Surrogate-model predictions

## ordered Hf₀.₅Zr₀.₅O₂ [No. 7], substitutional Ag on the Zr site complexed with substitutional Se on the O site, an ordered alloy
estimated HSE06 results
remark: shallow levels aren't counted
E_CBM - E(+3/+1): 4.26 eV